# Properties predicted by machine learning for possibly hypothetical materials (not first-principles results)

We ran ML-HSE06 with spin–orbit coupling on AlAs0.5Sb0.5/In0.3125Ga0.6875As0.25Sb0.75 on GaSb(001) (remark: this method failed a lab check) and found that its hole barrier from AlAs0.5Sb0.5 into In0.3125Ga0.6875As0.25Sb0.75 is -0.53 eV.
We ran ML-r²SCAN on La8CoAl2 (space group C2/m, #12) and found that its plasma frequency ωp is 2.25 eV.
We ran ML-r²SCAN on a film of CdLu on a-HfO2, with 7 interfacial O atoms per nm² (remark: a learned potential made the glass; this method failed a lab check) and found that its effective metal work function is 3.52 eV.
When single-layer WSi2N4 contacted by Ta(111) is calculated with ML-r²SCAN+rVV10, the unrelaxed work of separation W_sep is 0.53 J m-2.